an ML model of the study of a defect (r²SCAN, against HSE06's band edges) gives a Si dopant on a N site (Si_N) in Zr₃O₃N₂ (#63) (remark: further charges may be stable) a defect's formation energy in mid-gap, under the growth that favours it of 4.44 eV.

ML-r²SCAN+rVV10 with HSE06 band edges gives a Ba dopant on a S site (Ba_S) in AlPS₄ (#112) (growth conditions giving the lowest defect formation energy) (remark: further charges may be stable) a formation energy with Fermi level in mid gap of 3.70 eV.

ML-r²SCAN with HSE06 band edges predicts that a H interstitial (Hᵢ) in Ba₂Y₂O₃F₄ (#56) (growth conditions giving the lowest defect formation energy) (remark: further charges may be stable) has a formation energy with Fermi level in mid gap of 1.12 eV.

ML-r²SCAN with HSE06 band edges gives a N dopant on an O site (N_O) in InAl₇O₁₂ (#2) (growth conditions giving the lowest defect formation energy) (remark: further charges may be stable) a formation energy with Fermi level in mid gap of 3.06 eV.

ML-r²SCAN with HSE06 band edges predicts that a N dopant on a Se site (N_Se) in bytízite (Cu₃SbSe₃) (growth conditions giving the lowest defect formation energy) (remark: further charges may be stable) has a formation energy with Fermi level in mid gap of 2.32 eV.

ML-r²SCAN with HSE06 band edges gives a Ho dopant on a Zn site (Ho_Zn) in MgZn₃O₄ (#31) (growth conditions giving the lowest defect formation energy) (remark: further charges may be stable) a formation energy with Fermi level in mid gap of -0.14 eV.

ML-r²SCAN with HSE06 band edges predicts that a B dopant on a P site (B_P) in PtP₂ (#205) (growth conditions giving the lowest defect formation energy) (remark: further charges may be stable) has a formation energy with Fermi level in mid gap of 2.01 eV.

ML-r²SCAN with HSE06 band edges gives a S dopant on a Se site (S_Se) in RuPSe (#14) (growth conditions giving the lowest defect formation energy) (remark: further charges may be stable) a formation energy with Fermi level in mid gap of 0.20 eV.

ML-r²SCAN with HSE06 band edges gives a native O interstitial (Oᵢ) in Ba₂Y₇Sb₇TeO₃₃ (#17) (growth conditions giving the lowest defect formation energy) (remark: further charges may be stable) a formation energy with Fermi level in mid gap of 2.36 eV.

an ML model of the study of a defect (r²SCAN, against HSE06's band edges, with one trapped carrier's self-interaction removed) predicts that a Cu dopant on a Cd site (Cu_Cd) in CdBe₂Se₃ (#43) (remark: further charges may be stable) has a defect's formation energy in mid-gap, under the growth that favours it of -0.30 eV.

ML-r²SCAN with HSE06 band edges predicts that a Mn dopant on an Al site (Mn_Al) in In₇AlAs₈ (#216) (growth conditions giving the lowest defect formation energy) (remark: further charges may be stable) has a formation energy with Fermi level in mid gap of 0.48 eV.

ML-r²SCAN+rVV10 with HSE06 band edges gives a native S interstitial (Sᵢ) in PtSn₃S₈ (#164) (growth conditions giving the lowest defect formation energy) (remark: further charges may be stable) a formation energy with Fermi level in mid gap of 1.21 eV.

ML-r²SCAN with HSE06 band edges gives a K dopant on a Cs site (K_Cs) in CsNbB₂O₆ (#31) (growth conditions giving the lowest defect formation energy) (remark: further charges may be stable) a formation energy with Fermi level in mid gap of 0.17 eV.

ML-r²SCAN with HSE06 band edges gives an O-site vacancy (V_O) in LaTbO₃ (#36) (growth conditions giving the lowest defect formation energy) (remark: further charges may be stable) a formation energy with Fermi level in mid gap of -1.40 eV.

an ML model of the study of a defect (r²SCAN, against HSE06's band edges) gives a N interstitial (Nᵢ) in wurtzite-stannite Cu₂MgSiS₄ (remark: further charges may be stable) a defect's formation energy in mid-gap, under the growth that favours it of 3.36 eV.

ML-r²SCAN with HSE06 band edges predicts that a Li dopant on a Ca site (Li_Ca) in Ba₄CaSn₂N₆ (#70) (growth conditions giving the lowest defect formation energy) (remark: further charges may be stable) has a formation energy with Fermi level in mid gap of 1.39 eV.

ML-r²SCAN with HSE06 band edges gives an Al dopant on a Ge site (Al_Ge) in Sr₂GeO₄ (#139) (growth conditions giving the lowest defect formation energy) (remark: further charges may be stable) a formation energy with Fermi level in mid gap of -0.79 eV.

ML-r²SCAN with HSE06 band edges predicts that interstitial S in AgGaS2 (I-42d) (in the growth that favours it most) (remark: further charges may be stable) has a formation energy with Fermi level in mid gap of 1.62 eV.

ML-r²SCAN with HSE06 band edges gives an Ag-site vacancy (V_Ag) in AgGaSe₂ (#122) (growth conditions giving the lowest defect formation energy) (remark: further charges may be stable) a formation energy with Fermi level in mid gap of 0.00 eV.

ML-r²SCAN+rVV10 with HSE06 band edges gives As on the Cu site (As_Cu) in CuAsSe₂ (#62) (growth conditions giving the lowest defect formation energy) (remark: further charges may be stable) a formation energy with Fermi level in mid gap of 1.58 eV.

ML-r²SCAN with HSE06 band edges gives a Cu interstitial (Cuᵢ) in SrSb₂O₆ (#15) (growth conditions giving the lowest defect formation energy) (remark: further charges may be stable) a formation energy with Fermi level in mid gap of 0.18 eV.

an ML model of the study of a defect (r²SCAN+rVV10, against HSE06's band edges) predicts that a Cr dopant on an In site (Cr_In) in InAs (#216) (remark: further charges may be stable) has a defect's formation energy in mid-gap, under the growth that favours it of 1.38 eV.

ML-r²SCAN+rVV10 with HSE06 band edges gives a Sr dopant on a K site (Sr_K) in K₅AuP₂ (#194) (growth conditions giving the lowest defect formation energy) (remark: further charges may be stable) a formation energy with Fermi level in mid gap of 0.25 eV.

an ML model of the study of a defect (r²SCAN+rVV10, against HSE06's band edges) predicts that a H interstitial (Hᵢ) in MgPTe₃ (#148) (remark: further charges may be stable) has a defect's formation energy in mid-gap, under the growth that favours it of 1.56 eV.